Crystal  Symmetry  System  Functional  Tunnelling percent of conductivity
Cd2MgSi3Sb2P4  No. 4  at 300 K  ML-r²SCAN  1.5